Predictions of a model fitted to DFT for real and hypothetical materials (not calculations)

ML-r²SCAN with HSE06 band edges run on SrNb2O6 (space group Pbcn), interstitial Sr, in the growth that favours it most (remark: further charges may be stable) finished: E_form (E_F at midgap) = 1.15 eV
ML-r²SCAN with HSE06 band edges run on Hf2Si on top of diamond (111) (remark: this method failed a lab check) finished: n-type Schottky barrier height = 4.12 eV
ML-DFT-r2SCAN run on ScCo2 on 6H-SiC(0001) finished: γ_int = 1.47 J/m²
ML-DFT-r2SCAN run on Al1 Mg1 Pt1 Sc1 (space group F-43m) finished: shear modulus = 50 GPa
ML-r²SCAN+rVV10 run on Bi2 Se5 (space group C2221) finished: predicted energy gap = 0.72 eV
ML-DFT-PBEsol run on C1 Fe1 V3 (space group Pnma), (110)-oriented surface finished: surface energy = 3.12 J/m²
ML-DFT-r2SCAN run on B2 F12 Se3 Sr6 (space group Pbcn) finished: m_e* = 0.82 m₀
ML-DFT-r2SCAN run on As1 S10 Sb1 Sc2 Y2 (space group P-1), T/K = 300 finished: isotopically pure κ_ph = 1.52 W/mK
ML-DFT-r2SCAN run on Ge1 Pr1 Rh1 Zn1 (space group P4/nmm) (remark: 4f levels left out) finished: predicted energy gap = 0.00 eV
ML-DFT-r2SCAN run on As1 Ga1 Ge4 Ta3 (space group C2) finished: bulk modulus B_0 = 162 GPa
ML-r²SCAN+rVV10 on a learned potential's paths run on Ba3 Si1 Te5 (space group Pnma), Ba vacancy (V_{Ba}) diffusion, ion charge: 2, path: the easiest finished: migration energy ΔE_m = 0.91 eV
ML-DFT-r2SCAN run on B2 Sc1 Ta1 Y1 (space group C2/m) finished: electron-phonon resistivity at 300 K = 64 μΩ cm
ML-r²SCAN+D3 run on glassy Bi4Ge15Te24S57 (at.%) (remark: a learned potential made the glass) finished: predicted band gap (tail states excluded) = 1.54 eV
ML-DFT-r2SCAN run on Ga1 Hf4 Sn2 (space group I4/mcm) finished: bulk modulus B_0 = 115 GPa
ML-DFT-r2SCAN run on F1 Nb4 O5 Rb1 (space group P4/mmm) finished: shear modulus = 98 GPa
ML-DFT-r2SCAN run on face-centered cubic Pt, dilute Mn solute finished: solution energy relative to the elemental solute = -2.15 eV
ML-DFT-r2SCAN run on Hf1 Li1 Te2 (space group I41/amd), (100)-oriented surface finished: surface energy = 0.28 J/m²
ML-DFT-r2SCAN run on Al9 Ba1 Zn2 (space group P6/mmm), (11-20)-oriented surface finished: vacuum work function = 3.91 eV
ML-DFT-r2SCAN run on Ge1 Mg1 N2 (space group I-42d), T/K = 300 finished: isotopically pure κ_ph = 76 W/mK
an ML model of a learned potential run on glassy Ge40As13Te30Se17 (at.%) finished: specific mass = 5.00 g/cm^3
ML-DFT-r2SCAN run on As3 Ca4 O1 (space group I4/mmm) finished: electron-phonon resistivity at 300 K = 50 μΩ cm
an ML model of the study of a defect (r²SCAN, against HSE06's band edges) run on Cu1 Ga1 Te2 (space group I-42d), Zn in an interstitial position (Zn_{i}) (remark: further charges may be stable) finished: defect formation energy for a midgap Fermi level, minimized over the allowed atomic chemical potentials = 2.49 eV
ML-DFT-r2SCAN run on amorphous SiO2/HfO2 with an oxide layer of 75% Pr and 25% Ti (remark: a learned potential made the glass; this method failed a lab check; the HfO2 is largely crystalline) finished: gate threshold voltage shift = -0.460 V
ML-DFT-r2SCAN run on Au1 Ir1 Mg4 Sr2 (space group Amm2) finished: predicted energy gap = 0.00 eV
ML-r²SCAN+rVV10 with HSE06 band edges run on monolayer SnS2 contacted by NbSe2 (remark: this method failed a lab check) finished: n-type Schottky barrier height = 0.76 eV
ML-DFT-r2SCAN run on Ba4ZrRu3O12 (space group R-3m) finished: m_h = 5.0 m₀
ML-r²SCAN+rVV10 run on monolayer antimonene contacted by AuAl2 (111) finished: W_ad (unrelaxed) = 0.87 J/m²
ML-DFT-r2SCAN run on Ca2In on top of InAs (001) finished: γ_int = -1.26 J/m²
ML-DFT-r2SCAN run on P1 Rh1 Y2 (space group Im-3), (100)-oriented surface finished: vacuum work function = 3.40 eV
an ML model of a dielectric-dependent hybrid + spin-orbit coupling run on Sr0.5Pb0.5ZrO3/LaAl0.5Sc0.5O3 heterojunction, (001) orientation, at the in-plane lattice constant of PbSnO3 (remark: this method failed a lab check) finished: ΔE_c (LaAl0.5Sc0.5O3 relative to Sr0.5Pb0.5ZrO3) = 1.10 eV
ML-r²SCAN+rVV10 run on As2 Ca2 Hg1 (space group Cmc21), (130)-oriented surface finished: ionization potential (IP) = 3.71 eV
ML-DFT-r2SCAN run on Bi1 Ti4 Zn1 (space group Cmmm), (010)-oriented surface finished: surface energy = 1.07 J/m²